Machine-learning estimates, not calculations

With surrogate DFT-HSE06, we obtain for a substitutional S impurity at the C site adjacent to Fe in an interstitial position in 4H-CSi (P63mc, hexagonal) an association energy (S_C[2+] + Fe_i[0] → (S_C-Fe_i)[2+], > 0 is attractive) of 0.04 eV.